Machine-learning estimates for materials that may not exist (not simulated directly)

Calculations on Zr2GeSi [Amm2] with ML-r²SCAN yield a K0 of 142 GPa.